{"formula": "P6/mmm BaAg5(11-21) on P-4m2 AlInAs2(100) [zincblende (110)]", "xc": "ML-r2SCAN+rVV10 with HSE06 band edges", "remark": "this method failed a lab check", "electron barrier [eV]": 0.7}
{"formula": "perovskite LaLuO3(100) contacted by tetragonal TiAl3(001)", "xc": "ML-r2SCAN+rVV10 with HSE06 band edges", "remark": "this method failed a lab check", "electron barrier [eV]": 2.2}
{"formula": "P63/mmc Pm(0001) on P21/c GeS2(001)", "xc": "ML-r2SCAN+rVV10 with HSE06 band edges", "remark": "this method failed a lab check; 4f levels left out", "electron barrier [eV]": 1.3}
{"formula": "tetragonal BaMoO4(001) contacted by cubic CoSi2(110)", "xc": "ML-r2SCAN+rVV10 with HSE06 band edges", "remark": "this method failed a lab check", "electron barrier [eV]": 1.1}
{"formula": "rhombohedral RbIO3(11-20) contacted by orthorhombic TiSi(001)", "xc": "ML-r2SCAN+rVV10 with HSE06 band edges", "remark": "this method failed a lab check", "electron barrier [eV]": 1.1}
{"formula": "cubic K2SnCl6(100) contacted by hexagonal TaB2(10-12)", "xc": "ML-r2SCAN+rVV10 with HSE06 band edges", "remark": "this method failed a lab check", "electron barrier [eV]": 0.3}
{"formula": "Fm-3m Al(111) on F-43m CdTe(110)", "xc": "ML-r2SCAN+rVV10 with HSE06 band edges", "remark": "this method failed a lab check", "electron barrier [eV]": 0.2}
{"formula": "tetragonal CuGaSe2(110) contacted by tetragonal Hf3Te2(001)", "xc": "ML-r2SCAN+rVV10 with HSE06 band edges", "remark": "this method failed a lab check", "electron barrier [eV]": 0.3}
{"formula": "P21/m MoTe2(001) on Pnma SrCO3(101)", "xc": "ML-r2SCAN+rVV10 with HSE06 band edges", "remark": "this method failed a lab check", "electron barrier [eV]": 4.3}
{"formula": "tetragonal Cu2ZnSiTe4(001) contacted by hexagonal Ho(10-10)", "xc": "ML-r2SCAN+rVV10 with HSE06 band edges", "remark": "this method failed a lab check; 4f levels left out", "electron barrier [eV]": 0.5}
{"formula": "orthorhombic CaH2(011) contacted by monoclinic Pd5B2(201)", "xc": "ML-r2SCAN+rVV10 with HSE06 band edges", "remark": "this method failed a lab check", "electron barrier [eV]": 1.5}
{"formula": "Fm-3m Au(110) on Fm-3m Li3Sb(110), fit 2", "xc": "ML-r2SCAN+rVV10 with HSE06 band edges", "remark": "this method failed a lab check", "electron barrier [eV]": 0.8}
{"formula": "Pmmn CuTe(001) on Fm-3m ZrO2(110)", "xc": "ML-r2SCAN+rVV10 with HSE06 band edges", "remark": "this method failed a lab check", "electron barrier [eV]": 3.4}
{"formula": "orthorhombic InPO4(011) contacted by rhombohedral As(0001)", "xc": "ML-r2SCAN+rVV10 with HSE06 band edges", "remark": "this method failed a lab check", "electron barrier [eV]": 1.0}
{"formula": "C2/m NbSb2(20-1) on P4/nmm PrOCl(001)", "xc": "ML-r2SCAN+rVV10 with HSE06 band edges", "remark": "this method failed a lab check; 4f levels left out", "electron barrier [eV]": 2.7}
{"formula": "P63/mmc PtSb(10-10) on P-6m2 GaSe(0001)", "xc": "ML-r2SCAN+rVV10 with HSE06 band edges", "remark": "this method failed a lab check", "electron barrier [eV]": 0.9}
{"formula": "P63/mmc Zr3Al3C5(0001) on F-43m AlAs(110)", "xc": "ML-r2SCAN+rVV10 with HSE06 band edges", "remark": "this method failed a lab check", "electron barrier [eV]": 0.9}
{"formula": "tetragonal Sr2ZnN2(110) contacted by hexagonal Mg(0001)", "xc": "ML-r2SCAN+rVV10 with HSE06 band edges", "remark": "this method failed a lab check", "electron barrier [eV]": 0.1}
{"formula": "cubic Si(110) contacted by cubic Sr3SnO(100)", "xc": "ML-r2SCAN+rVV10 with HSE06 band edges", "remark": "this method failed a lab check", "electron barrier [eV]": 0.6}
{"formula": "monoclinic As2Te3(001) contacted by fcc Au(111)", "xc": "ML-r2SCAN+rVV10 with HSE06 band edges", "remark": "this method failed a lab check", "electron barrier [eV]": 0.2}
{"formula": "R-3m Bi(01-15) on R-3m B(01-12)", "xc": "ML-r2SCAN+rVV10 with HSE06 band edges", "remark": "this method failed a lab check", "electron barrier [eV]": 1.4}
{"formula": "wurtz-stannite Cu2CdSiSe4(010) contacted by hexagonal Ti2GaC(0001)", "xc": "ML-r2SCAN+rVV10 with HSE06 band edges", "remark": "this method failed a lab check", "electron barrier [eV]": 0.5}
{"formula": "rhombohedral Al4C3(0001) contacted by pyrochlore Bi2Ru2O7(100)", "xc": "ML-r2SCAN+rVV10 with HSE06 band edges", "remark": "this method failed a lab check", "electron barrier [eV]": 1.4}
{"formula": "Im-3m Nb(100) on R-3m Ba3P2O8(0001)", "xc": "ML-r2SCAN+rVV10 with HSE06 band edges", "remark": "this method failed a lab check", "electron barrier [eV]": 2.0}
{"formula": "monoclinic Cu2SiS3(010) contacted by α-Al(111)", "xc": "ML-r2SCAN+rVV10 with HSE06 band edges", "remark": "this method failed a lab check", "electron barrier [eV]": 1.4}
{"formula": "monoclinic Nb2O5(100) contacted by orthorhombic Y3Ge4(001)", "xc": "ML-r2SCAN+rVV10 with HSE06 band edges", "remark": "this method failed a lab check", "electron barrier [eV]": 0.2}
{"formula": "Fm-3m CoSi2(110) on Pbca PdS2(001)", "xc": "ML-r2SCAN+rVV10 with HSE06 band edges", "remark": "this method failed a lab check", "electron barrier [eV]": 0.4}
{"formula": "perovskite CaSnO3(001) contacted by WC-type MoP(10-10)", "xc": "ML-r2SCAN+rVV10 with HSE06 band edges", "remark": "this method failed a lab check", "electron barrier [eV]": 0.4}
{"formula": "tetragonal Ba3SiO5(112) contacted by cubic RuAl(100)", "xc": "ML-r2SCAN+rVV10 with HSE06 band edges", "remark": "this method failed a lab check", "electron barrier [eV]": 3.0}
{"formula": "P6/mmm YSi2(11-20) on Pnma SrCO3(100)", "xc": "ML-r2SCAN+rVV10 with HSE06 band edges", "remark": "this method failed a lab check", "electron barrier [eV]": 2.3}
{"formula": "tetragonal ZnP2(001) contacted by monoclinic CoGe(110)", "xc": "ML-r2SCAN+rVV10 with HSE06 band edges", "remark": "this method failed a lab check", "electron barrier [eV]": 1.0}
{"formula": "cubic CaO(100) contacted by cubic VH2(111)", "xc": "ML-r2SCAN+rVV10 with HSE06 band edges", "remark": "this method failed a lab check", "electron barrier [eV]": 2.6}